Estimated by a model fitted to DFT

At the estimated HSE06 level, Ca_{Hf}-Si_{O} in monoclinic HfO2 (remark: shallow levels aren't counted) shows a charge-state transition level (-3/-4) referenced to the VBM of 4.25 eV.